Machine-learning estimates, not calculations

Calculations on the Hf_O–Oᵢ complex in ferroelectric orthorhombic hafnium oxide with ML-estimated hybrid DFT (HSE06) (remark: shallow levels aren't counted) yield a transition level (5+/4+) above Ev of 0.76 eV.